| Compound | Space group | Case | Functional | Remark | Result |
|---|---|---|---|---|---|
| ZnSiAs | No. 44 | Ca_i | an ML model of the study of a defect (r2SCAN+rVV10, against HSE06's band edges) | further charges may be stable | defect's formation energy in mid-gap, under the growth that favours it 2.9 eV |
| As2Se2S | No. 146 | S_As, under the most favorable growth conditions for the defect | ML-r2SCAN+rVV10 with HSE06 band edges | further charges may be stable | formation energy with Fermi level in mid gap 1.0 eV |
| Cs4TiSiAs4 | I222 | interstitial Ti, in the growth that favours it most | ML-r2SCAN+rVV10 with HSE06 band edges | further charges may be stable | formation energy with Fermi level in mid gap 2.2 eV |
| copper cadmium germanium selenide | No. 82 | Cd_Ge, under the most favorable growth conditions for the defect | ML-r2SCAN with HSE06 band edges | further charges may be stable | formation energy with Fermi level in mid gap 1.5 eV |
| calcium metaborate | No. 14 | B_Ca, under the most favorable growth conditions for the defect | ML-r2SCAN with HSE06 band edges | further charges may be stable | formation energy with Fermi level in mid gap 2.9 eV |
| GaSc3As4 | P-43m | Mg on Ga's site | an ML model of the study of a defect (r2SCAN, against HSE06's band edges) | further charges may be stable | defect's formation energy in mid-gap, under the growth that favours it 0.5 eV |
| NaK2SbSe4 | No. 121 | N_Se, under the most favorable growth conditions for the defect | ML-r2SCAN+rVV10 with HSE06 band edges | further charges may be stable | formation energy with Fermi level in mid gap 3.7 eV |
| Ba4Ta2O9 | P63/m | Mo on Ta's site, in the growth that favours it most | ML-r2SCAN with HSE06 band edges | further charges may be stable | formation energy with Fermi level in mid gap -0.4 eV |
| Mg2AsN3 | No. 36 | H_i | an ML model of the study of a defect (r2SCAN, against HSE06's band edges, with one trapped carrier's self-interaction removed) | further charges may be stable | defect's formation energy in mid-gap, under the growth that favours it 1.2 eV |
| gallium telluride Ga7Te10 | No. 155 | Ni_Ga | an ML model of the study of a defect (r2SCAN+rVV10, against HSE06's band edges) | further charges may be stable | defect's formation energy in mid-gap, under the growth that favours it 0.7 eV |
| yttrium orthotantalate | No. 13 | Na_i, under the most favorable growth conditions for the defect | ML-r2SCAN with HSE06 band edges | further charges may be stable | formation energy with Fermi level in mid gap 1.1 eV |
| ordered AgAlSe1.5S0.5 | No. 5 | Mg_i, under the most favorable growth conditions for the defect | ML-r2SCAN with HSE06 band edges | further charges may be stable | formation energy with Fermi level in mid gap 2.5 eV |